* NiSb(0001)/BaNiO₃(101̄0) stack: ML-r²SCAN+rVV10 with HSE06 band edges (remark: this method failed a lab check) Schottky barrier Φn 0.5 eV